Estimated by a model fitted to DFT

4H-carborundum (space group P6_3mc), pair made of a Pt-on-C substitution and a Lu-on-C substitution
functional: ML-estimated HSE
binding energy (positive if they attract) (between neutral defects): 1.32 eV

HfO2 (space group Pca21), Mn on Hf's site next to W on Hf's site
functional: ML-predicted HSE
remark: shallow levels aren't counted
transition level above valence band (+2/+1): 1.73 eV

indium monophosphide, migration of the Pd interstitial, q=+1
functional: ML-predicted r²SCAN
migration barrier: 0.48 eV

zinc monoxide, pair made of N at an interstitial site and Mn at an interstitial site
functional: ML-estimated HSE
remark: shallow levels aren't counted
transition level above valence band (+1/0): 2.04 eV

beta-Si3N4 (space group P63/m), C on N's site next to Ga on N's site
functional: estimated HSE
binding energy (positive if they attract) (C_N(0) + Ga_N(+1) → C_N–Ga_N(+1)): 1.71 eV

alpha-quartz silicon(IV) oxide (space group P3_221), pair made of a Na-on-Si substitution and a F-on-O substitution
functional: surrogate HSE
remark: shallow levels aren't counted
transition level below conduction band (-1/-2): 4.17 eV

zinc-blende Si0.5Ge0.5, pair made of Cr at an interstitial site and a vacancy on the Si sublattice, alloy in an ordered configuration
functional: ML-predicted HSE
binding energy (positive if they attract) (between neutral defects): 2.5 eV

gallium mononitride, pair made of a vacancy on the N sublattice and a Ba-on-Ga substitution
functional: ML-HSE
binding energy (positive if they attract) (Fermi level at the valence band's top): 1.94 eV